Neural-network predictions for materials that may not exist (not simulated directly).

[ML-r²SCAN+U] Ba4Pu3O10 in No. 5: predicted bandgap energy = 1.58 eV
[ML-DFT (r2SCAN)] Ba8Bi3SbSe2 in P1: B0 = 27.1 GPa
[ML-DFT (r2SCAN)] Mn4ZnCu2Ge2S12 in No. 111: predicted bandgap energy = 0.42 eV
[ML-r²SCAN+rVV10] Pnma LaYO3(110) on P212121 BaSiO3(001) (remark: this method failed a lab check): work of separation (WoS) = 1.12 J/m^2
[ML-r²SCAN and r²SCAN+rVV10] Y4ZrZn4CrCuS14 in No. 143: electronic part of the relative permittivity (εel) = 7.57
[ML-r²SCAN+rVV10] Na(110) on PtCoO2(11−20) (delafossite structure) (remark: this method failed a lab check): interfacial cleavage energy = 2.00 J/m^2
[ML-r²SCAN+rVV10] In2SnTe4 in No. 12, (010) surface: WF = 4.70 eV
[ML-DFT (r2SCAN)] Mo4Fe5Ga in No. 123: predicted bandgap energy = 0.00 eV
[ML-DFT (r2SCAN)] Rh in contact with AlAs(001): interfacial energy = -0.23 J/m^2
[ML-hybrid DFT (HSE06)] Pr4P2Pb3Se4S8 in No. 122 (remark: without LO-TO splitting): highest-frequency Γ mode without LO–TO splitting = 507 cm⁻¹
[ML-DFT (r2SCAN)] Tb6V2Fe3Si7 in No. 225: elastic shear modulus = 66 GPa
[ML-r²SCAN with HSE06 band edges] Zn6Mo2S9O3 in No. 33, O vacancy (VO), at the defect's most favorable μ limit (remark: further charges may be stable): midgap formation energy = 1.63 eV
[ML-HSE06 + spin-orbit coupling] interface of InxAl1−xAs (x = 0.625) with InAs on InP(110) (remark: this method failed a lab check): band offset VBM(In0.625Al0.375As) − VBM(InAs) = -0.34 eV
[ML-hybrid DFT (HSE06)] Hf15SiO32 in No. 1: predicted bandgap energy = 5.88 eV
[ML-hybrid DFT (HSE06)] Li2SnTeO6 in No. 34: electronic part of the relative permittivity (εel) = 3.38
[ML-DFT (r2SCAN)] La4NbIn in No. 65: predicted bandgap energy = 0.00 eV